According to ML-HSE06, O26H16Sb2S2 (P-1, #2) has a predicted bandgap energy of 3.28 eV.

At the ML-HSE06 level, Bi2CdAu2Cs2 (C2/m, #12) shows a predicted bandgap energy of 1.64 eV.

According to ML-HSE06, Ag2BaSe2O8 (R-3m, #166) has a predicted bandgap energy of 3.67 eV.

At the ML-HSE06 level, C4H5MgClN2O3 (P2_1/c, #14) shows a predicted bandgap energy of 5.37 eV.